Estimated by a model fitted to DFT

copper(001)/yttrium monosilicide (010) (CrB structure) interface | estimated r2SCAN+rVV10 (remark: this method has passed no lab check, and failed one on pairs that react) | interface separation energy 2.25 J/m²
monoclinic molybdenum ditelluride (001) on orthorhombic YGe(001) | estimated r2SCAN+rVV10 | work of separation per unit area 0.86 J/m²
orthorhombic TaNi3(010) on cubic aluminum arsenide (110) | estimated r2SCAN+rVV10 (remark: this method failed a lab check: work of separation) | work of separation per unit area 2.98 J/m²
orthorhombic Hf3AlN(001) on cubic strontium sulfide (100) | estimated r2SCAN+rVV10 (remark: this method failed a lab check: work of separation) | work of separation per unit area 1.03 J/m²
orthorhombic Ti9Se2(010) on hexagonal strontium(10-11) | estimated r2SCAN+rVV10 | work of separation per unit area 1.44 J/m²
cerium(001)/lithium carbonate (001) (zabuyelite structure) interface | estimated r2SCAN+rVV10 (remark: this method failed a lab check: a work of adhesion's change between two substrates) | interface separation energy 0.47 J/m²
orthorhombic Sr2Sn(001) on tetragonal manganese dioxide (101) | estimated r2SCAN+rVV10 | work of separation per unit area 2.56 J/m²
lithium(110)/B-terminated rhenium diboride (0001) (rhenium diboride structure) interface | estimated r2SCAN+rVV10 (remark: this method has passed no lab check, and failed one on pairs that react) | interface separation energy 2.76 J/m²
tetragonal NbPd3(001) on orthorhombic BiCuS2(001) | estimated r2SCAN+rVV10 (remark: this method failed a lab check: work of separation) | work of separation per unit area 2.17 J/m²
cubic lanthanum monotelluride (100) on cubic lead(110) | estimated r2SCAN+rVV10 | work of separation per unit area 0.84 J/m²
indium monoselenide (0001) [P6_3/mmc] on trigonal praseodymium(III) oxide (0001) | estimated r2SCAN+rVV10 | work of separation per unit area 0.53 J/m²
tetragonal Nb5Se4(110) on hexagonal Mn5Ge3(10-10) | estimated r2SCAN+rVV10 | work of separation per unit area 1.49 J/m²
cubic HfMo2(110) on orthorhombic sodium tetrafluoroaluminate (010) | estimated r2SCAN+rVV10 (remark: this method failed a lab check: work of separation) | work of separation per unit area 0.6 J/m²
cubic magnesium germanide (110) on cubic bismuth stannate (110) | estimated r2SCAN+rVV10 | work of separation per unit area 1.65 J/m²
cubic Nb3Pt(111) on trigonal Sb2Te(0001) | estimated r2SCAN+rVV10 | work of separation per unit area 2.72 J/m²
cubic niobium-tin(110) on monoclinic Cu6Sn5(001) | estimated r2SCAN+rVV10 | work of separation per unit area 3.68 J/m²
gallium(010)/Sc-terminated scandium diboride (0001) (aluminium diboride structure) interface | estimated r2SCAN+rVV10 (remark: this method has passed no lab check, and failed one on pairs that react) | interface separation energy 2.89 J/m²
P63/mmc Hf(0001) on P6/mmm FeSn(10-10) | estimated r2SCAN+rVV10 | work of separation per unit area 3.17 J/m²
P63/mmc Re(10-11) on Fm-3m SrCl2(110) | estimated r2SCAN+rVV10 (remark: this method failed a lab check: work of separation) | work of separation per unit area 0.78 J/m²
hexagonal Zr5Al3C(0001) on cubic actinium dihydride (111) | estimated r2SCAN+rVV10 | work of separation per unit area 1.79 J/m²
palladium(111)/tantalum monoboride (111) (CrB structure) interface | estimated r2SCAN+rVV10 (remark: this method has passed no lab check, and failed one on pairs that react) | interface separation energy 4.55 J/m²
orthorhombic Ru2Si(100) on orthorhombic Pd3Te2(010) | estimated r2SCAN+rVV10 | work of separation per unit area 3.39 J/m²
rhombohedral PtCoO2(01-12) on trigonal Hf2N2S(0001) | estimated r2SCAN+rVV10 (remark: this method failed a lab check: work of separation) | work of separation per unit area 2.08 J/m²
Fm-3m ScSb(100) on Fm-3m SrF2(110) | estimated r2SCAN+rVV10 (remark: this method failed a lab check: work of separation) | work of separation per unit area 0.53 J/m²
P4/nmm ZrSiS(001) on I-42d SiO2(110) | estimated r2SCAN+rVV10 (remark: this method failed a lab check: work of separation) | work of separation per unit area 1.38 J/m²
tetragonal Hf3Ge2(110) on rhombohedral PdCoO2(0001) | estimated r2SCAN+rVV10 | work of separation per unit area 5.44 J/m²
hexagonal Ta2GaC(0001) on tetragonal ruthenium dioxide (101) | estimated r2SCAN+rVV10 | work of separation per unit area 5.12 J/m²
cubic ScPd3(110) on orthorhombic calcium titanate (100) | estimated r2SCAN+rVV10 (remark: this method failed a lab check: work of separation) | work of separation per unit area 2.02 J/m²
rhombohedral RbTbSe2(10-14) on tetragonal germanium dioxide (100) | estimated r2SCAN+rVV10 | work of separation per unit area 0.52 J/m²
hexagonal aluminum diboride (10-11) on orthorhombic V3B4(001) | estimated r2SCAN+rVV10 | work of separation per unit area 4.54 J/m²
orthorhombic lanthanum gallate (100) on tetragonal InGaSb2(100) [zincblende (110)] | estimated r2SCAN+rVV10 | work of separation per unit area 0.72 J/m²
cubic terbium arsenide (100) on tetragonal AlInAs2(100) [zincblende (110)] | estimated r2SCAN+rVV10 (remark: this method failed a lab check: work of separation) | work of separation per unit area 0.89 J/m²